Estimates, from a fitted model

# ML-estimated shear wave velocity [km/s]
Mg$_{1.92}$Zn$_{0.08}$Si$_{0.44}$Sn$_{0.55}$Bi$_{0.01}$ 3.4
BaFe$_{1.93}$Co$_{0.07}$As$_2$ 2.5
Ga$_{0.832}$In$_{0.168}$As$_{0.1}$Sb$_{0.9}$ 2.4
Co4Ag3S8 2.3
cubic Ni$_4$Sb$_{8.15}$Sn$_{3.85}$ (Im$\bar{3}$) 2.3
ZnVNd$_2$Bi$_2$ 2.1
Sr(HO)2 2.5
CdTiPt$_2$Sb$_2$ 2.0
Mg$_2$Ge$_{0.15}$Sb$_{0.01}$Si$_{0.79}$Sn$_{0.05}$ 4.4
Mn$_{1.071}$Ag$_{0.02}$Zn$_{0.0045}$Co$_{0.0045}$Te 1.9
Ho3Al5O12 4.3
LiCl$_{0.05}$Br$_{0.95}$ 2.1
KInBiSe$_3$ 1.5
Ba$_{0.3}$Pt$_{0.7}$ 1.7
Rb$_2$LaBr$_5$ 1.4
CaN$_{10}$P$_6$ 5.3
Sc$_3$CrS 3.4
TiZnCd2Sb2 2.0
Tb$_{0.01}$Mg$_{2.99}$Bi$_{0.22}$Sb$_{1.78}$ 1.9
MnGaAlTe4 1.9
Ca$_{0.92}$Sr$_{0.08}$Co$_{1.88}$As$_2$ 2.7
FeP$_{1.82}$As$_{1.18}$ 4.5
Zr1.12Ir0.98Sn0.27Sb0.63 2.5
Cr3In0.7Si0.3 3.2